Properties predicted by machine learning for known or invented materials.

Compound	Space group	Method	Resistivity times mean free path along worst axis [×10⁻¹⁶ Ω m²]
SnPdLa	#63	ML-r²SCAN	36.9
YAc2Sb3	#12	ML-r2SCAN+rVV10	208
Ag2SrSiP	#107	ML-r²SCAN	27.5
InZn5Ba2	#63	ML-r²SCAN	35.7
AgGe2Ga	#12	ML-r²SCAN	67
FeTa3Zr2	#194	ML-r²SCAN	23.7
ZnTi2Sc4Mg	#123	ML-r²SCAN	49.0
Al3Au4HfSr2	#115	ML-r²SCAN	59
orthorhombic AlPdY	-	ML-r²SCAN	28.8
V5TiTe4	#123	ML-r²SCAN	217
FeSrSi	#187	ML-r²SCAN	177
Ag4AuZn5	P4/mmm	ML-r²SCAN	9.8
TiTa5Re10N24	C2	ML-r²SCAN	123
SnMg3Sb3	R-3	ML-r2SCAN+rVV10	67
Pt2Rh7Fe2	#147	ML-r²SCAN	16.3
BiSn4Pd3Ac2	#115	ML-r²SCAN	53
Ni7Fe7Al2MnY3	#12	ML-r²SCAN	23.2
Ni2EuAs2	#139	ML-r²SCAN	17.1
Ca3Ru4P4	Immm	ML-r²SCAN	40.2
trigonal Ti2C	#166	ML-r²SCAN	19.9
Ga4AgRh3Y2	#115	ML-r²SCAN	24.9
Bi2MgRh3	P63/mmc	ML-r²SCAN	23.3
NiZn4Pt3La2	#115	ML-r²SCAN	23.6
Fe8Al4Sc3Zr	#123	ML-r²SCAN	25.8
Ti12Cu3Al	P4/mmm	ML-r²SCAN	25.8
Zn2Ti2Sc	#63	ML-r²SCAN	61
Rh5Pd8Sn8Ga5	#35	ML-r²SCAN	43.3
Au8Al	#12	ML-r²SCAN	12.2
Mo6Hf5Ti	#71	ML-r²SCAN	8.3
Ta3Ag9Se2F10	C2/m	ML-r²SCAN	448
NaSiAsAu10	#123	ML-r²SCAN	17.0
Ga2Fe2La2N	#12	ML-r²SCAN	73